Estimates, from a fitted model

Each compound, then its ML-estimated atomic volume [Å³]
Mn₅I₆O₂, 30.0
AlP0.96As0.04, 20.6
K₂Li₂Sm₄Nb₂O₁₃, 13.86
CsLuMo₂O₈, 18.19
C₇H₅Cl₆OV, 15.89
Ba₂YCu₀.₉Co₂.₁O₇, 13.56
NaSc3H9N3Cl10, 17.76
K₂NaCu₂H₅C₄O₁₄, 11.33
CsAlS2, 29.9
K2GePd3Se6, 25.7
cubic CsSm₃F₁₀ (No. 225), 15.81
CsY₂AlGe₂O₉, 14.83
TaRh₂Ga, 14.58
Bi₀.₈₃Al₁.₁₇Te₁.₂₆Se₁.₇₄, 28.7
RbNaSe, 30.8
cubic Ag₂.₇Na₀.₃PS₃ (No. 198), 20.7